Estimated by a model fitted to DFT

[surrogate r2SCAN+rVV10] tetragonal MgF2(110) covered by cubic LaMg2(100) (remark: this method failed a lab check: work of separation): work of separation = 0.87 J/m²
[surrogate r2SCAN+rVV10] cubic ScAl3(110) covered by trigonal Ag2F(01-11): work of separation = 2.7 J/m²
[surrogate r2SCAN+rVV10] P42/mnm ZnF2(101) on R-3m RbTbSe2(10-14): work of separation = 0.74 J/m²
[surrogate r2SCAN+rVV10] hexagonal CdS(0001)B covered by tetragonal Mn2Au(110) (remark: this method failed a lab check: work of separation): work of separation = 1.54 J/m²
[surrogate r2SCAN+rVV10] cubic LiGa(111) covered by cubic ZrB12(100): work of separation = 2.21 J/m²
[surrogate r2SCAN+rVV10] rhombohedral Bi(01-12) covered by orthorhombic V3B4(001): work of separation = 2.76 J/m²
[surrogate r2SCAN+rVV10] Pnma Ca2GeO4(100) on I4/mmm Ba2HfS4(110): work of separation = 0.57 J/m²
[surrogate r2SCAN+rVV10] cubic BN(100) covered by cubic SmRh(110) (remark: this method failed a lab check: work of separation): work of separation = 2.92 J/m²
[surrogate r2SCAN+rVV10] trigonal SrMg2As2(0001) covered by hexagonal Mo2GaC(0001) (remark: this method failed a lab check: work of separation): work of separation = 2.1 J/m²
[surrogate r2SCAN+rVV10] P21/c Pd7Se2(10-1) on Pcca BiGaO3(001) (remark: this method failed a lab check: work of separation): work of separation = 1.01 J/m²
[surrogate r2SCAN+rVV10] Zr-terminated orthorhombic perovskite-type CaZrO3(010) covered by Cd(0001) (remark: this method failed a lab check: a work of adhesion's change between two substrates): work of separation = 0.68 J/m²
[surrogate r2SCAN+rVV10] Pm-3m Ti3InN(100) on Im-3m Mo(110): work of separation = 4.24 J/m²
[surrogate r2SCAN+rVV10] Pm-3m HoRh(110) on F-43m LiZnN(110) (remark: this method failed a lab check: work of separation): work of separation = 2.85 J/m²
[surrogate r2SCAN+rVV10] P6/mmm YGa2(11-20) on Cmcm HfSi2(021): work of separation = 2.27 J/m²
[surrogate r2SCAN+rVV10] orthorhombic Ca3Ti2O7(110) covered by cubic LuMg(110) (remark: this method failed a lab check: work of separation): work of separation = 1.78 J/m²
[surrogate r2SCAN+rVV10] orthorhombic CaAg(010) covered by orthorhombic Ru5Si3(100): work of separation = 2.83 J/m²
[surrogate r2SCAN+rVV10] cubic BeTe(110) covered by orthorhombic CrB4(100) (remark: this method failed a lab check: work of separation): work of separation = 1.89 J/m²
[surrogate r2SCAN+rVV10] cubic VTc(110) covered by cubic Co(111): work of separation = 4.98 J/m²
[surrogate r2SCAN+rVV10] P-1 Mg2V2O7(001) on F-43m ZnTe(110): work of separation = 0.29 J/m²
[surrogate r2SCAN+rVV10] tetragonal TlInSe2(211) covered by cubic BaMoO3(110) (remark: this method failed a lab check: work of separation): work of separation = 0.84 J/m²
[surrogate r2SCAN+rVV10] tetragonal Ba4As2O(001) covered by cubic BaSnO3(100): work of separation = 1.67 J/m²
[surrogate r2SCAN+rVV10] cubic CdS(110) covered by hexagonal Ni3N(11-21) (remark: this method failed a lab check: work of separation): work of separation = 1.6 J/m²
[surrogate r2SCAN+rVV10] hexagonal SrAg5(11-21) covered by monoclinic Ta2Se3(10-1): work of separation = 0.97 J/m²
[surrogate r2SCAN+rVV10] orthorhombic Ni2Si(100) covered by cubic YAg(100): work of separation = 4.23 J/m²